Estimated by a model fitted to DFT

Q: What does ML-estimated HSE06 give for In on Ga's site next to interstitial N in zinc-blende GaAs (F-43m)?
A: The pair binding energy (energy released on pairing) for In_Ga× + N_i′ ⇌ (In_Ga-N_i)′ is 0.06 eV.